BiMnPaO6 [P-4n2] (at 300 K) was studied in ML-r2SCAN+U, where its κ-weighted median phonon relaxation time equals 5.6 ps.
Within ML-DD-r2SCANH, NdTeF [P4/nmm] (remark: 4f levels left out) is found to have a difference between the lowest direct and fundamental band gaps (E_dir − E_g) in DD-r2SCANH of 0.000 eV.
Within ML-HSE06, CrTaO4 [Cmmm] is found to have an electronic polarisability of 8.9 Å³ per formula unit.
Within ML-r2SCAN+rVV10 with HSE06 band edges, Ge (111) (Fd-3m) on a Ga2O3 (01-12) (R-3c) substrate is found to have a CBO (Ge relative to Ga2O3) of -0.10 eV.
InRhI6 [C2] was studied in ML-r2SCAN+rVV10 shifted to the HSE06 gap, where its long-wavelength index of refraction equals 2.50.
Within ML-r2SCAN+U, the CaMn3Si2O8 (001) surface [P-1] (from the bulk band edges) is found to have an electron affinity χ of 2.16 eV.
Rb5Hf2Cd2O10 [P21] was studied in ML-r2SCAN, where its hole density-of-states effective mass equals 7.4 m₀.
Within ML-r2SCAN, SrLaIO6 [P-31c] is found to have an effective mass of conduction electrons within the a–b plane of 0.74 m₀.
the ScMoC2 (0001) surface [P63/mmc] was studied in ML-r2SCAN, where its direction-averaged surface stress (tensile positive) equals 0.13 N/m.
Within ML-r2SCAN, ScNpN3 [R-3c] is found to have a gap to the next-higher conduction band in the same spin channel of 0.02 eV.
Ba2CaBi2 [Cmc21] was studied in ML-r2SCAN+rVV10 and r2SCAN, where its highest longitudinal piezoelectric coefficient g equals 113 mV m/N.
CsK6Al2Te3I7 [Pc] was studied in ML-r2SCAN+rVV10, where its valence-band separation E_v1 − E_v2 equals 0.009 eV.
Ca6AsP2 [C2/m] was studied in ML-r2SCAN+rVV10, where its Debye-averaged speed of sound equals 3.23 km s⁻¹.
Within ML-r2SCAN, ZnSi [P63/mmc] is found to have a DOS-weighted average phonon frequency ω_av of 190 cm⁻¹.
Within ML-r2SCAN, NaSrLaIn2Au2 [Pmn21] is found to have an atomisation energy per atom of 3.31 eV per atom.
Er2Ti3Cr9S4O12 [I-4m2] was studied in ML-r2SCAN, where its interband ε_2 at 1.25 eV equals 5.15.